orthorhombic Y$_{2}$PdO$_{4}$ [Cmmm] was studied in ML-r²SCAN+U, where its zero-point vibrational energy (ZPVE) equals 59.5 meV per atom.
Within ML-DFT-r2SCAN, orthorhombic Sc$_{2}$InGe$_{4}$ [Pmmn] is found to have a zero-point vibrational energy (ZPVE) of 28.4 meV per atom.
Within ML-DFT-r2SCAN, tetragonal La$_{5}$Pt$_{3}$ [I4/mcm] is found to have a zero-point vibrational energy (ZPVE) of 14.1 meV per atom.
tetragonal Ba$_{2}$Sr$_{4}$Ho$_{3}$Nb$_{3}$O$_{18}$ [I4/m] was studied in ML-DFT-r2SCAN, where its zero-point vibrational energy (ZPVE) equals 55.0 meV per atom.